Surrogate-model predictions

Q: What does surrogate DFT-HSE06 give for the sulfur-chromium pair (S(C)–Cr(i)) in 3C-carborundum (remark: shallow levels aren't counted)?
A: The transition level below conduction band (+4/+3) is 2.02 eV.